Machine-learning estimates, not calculations

compound, method, remark, work of separation [J/m²]
cubic HfMo2(100) grown on tetragonal NbIr(100), ML-estimated r2SCAN+rVV10, -, 5.59
film of La(001) on SnO(001), ML-estimated r2SCAN+rVV10, this method failed a lab check: a work of adhesion's change between two substrates, 0.93
tetragonal Y2BiO2(001) grown on orthorhombic CuSe2(001), ML-estimated r2SCAN+rVV10, -, 2.88
cubic Nb3Sn(111) grown on hexagonal Sr(0001), ML-estimated r2SCAN+rVV10, -, 1.92
cubic Cu(100) grown on orthorhombic AgCuS(010), ML-estimated r2SCAN+rVV10, this method failed a lab check: work of separation, 2.08
Immm V3B4(001) on Pm-3n Mo3Si(100), ML-estimated r2SCAN+rVV10, -, 4.75
hexagonal V2GaC(0001) grown on monoclinic ZrS3(001), ML-estimated r2SCAN+rVV10, this method failed a lab check: work of separation, 3.54
Fdd2 Y3Ge5(001) on Pm-3m BaSnO3(100), ML-estimated r2SCAN+rVV10, this method failed a lab check: work of separation, 1.57
hexagonal MoS2(0001) grown on cubic MgAl2O4(111), ML-estimated r2SCAN+rVV10, -, 0.78
orthorhombic CuSe2(010) grown on tetragonal TiAl(110), ML-estimated r2SCAN+rVV10, -, 2.66
Pnnm Pd2B(010) on P4/mmm Ba2Nb5O9(001), ML-estimated r2SCAN+rVV10, -, 1.44
film of Ta(110) on rutile-type TiO2(101), ML-estimated r2SCAN+rVV10, this method failed a lab check: a work of adhesion's change between two substrates, 2.84